ML-r²SCAN with HSE06 band edges predicts that interstitial P in LuPO4 (space group I41/a) (in the growth that favours it most) (remark: further charges may be stable) has a formation energy at the VBM for charge state 0 of 7.38 eV.